crystal	symmetry	theory	sunlight absorbed by an opaque piece [%]
CaRuAl	Pbcm, #57	ML-DFT-r2SCAN	44.5
Y₄PTe₂S	P2/m, #10	ML-r2SCAN+rVV10	56.5
NaCu₆Ir₅Pt	P1, #1	ML-DFT-r2SCAN	34.4
Ca₃Ta₃NbC₈	R-3m, #166	ML-DFT-r2SCAN	55.4
Sc2ZnFe2IrAu2	F-43m	ML-DFT-r2SCAN	37.9
Ba₈Ag₆HgPt₈Rh	R-3, #148	ML-DFT-r2SCAN	51.1
LaMgPdSn₂	I-4m2, #119	ML-DFT-r2SCAN	47.8
Ba₆OP₂F₃	C2/m, #12	ML-DFT-r2SCAN	77.8
Yb2In2Ge2B11	Amm2	ML-DFT-r2SCAN	52.5
ErBa	Pbcm, #57	ML-DFT-r2SCAN	44.2
InSi3Ni4Ir	C2/m	ML-DFT-r2SCAN	44.3
GaSb₂PdRh	P4/mmm, #123	ML-DFT-r2SCAN	36.1
Y4Ni2Sn5	C2/m	ML-DFT-r2SCAN	46.7
AlTe₈Pt₂Rh	Cmcm, #63	ML-r2SCAN+rVV10	44.5
Np₅Y₄Te	I4mm, #107	ML-r2SCAN+rVV10	42.6
Zr₄MoPd₃	Pm, #6	ML-DFT-r2SCAN	41.6